O4 Ru1 Ti1 in P4/mmm / ML-HSE06, on the structure from r2SCAN+U / high-frequency dielectric constant 8.2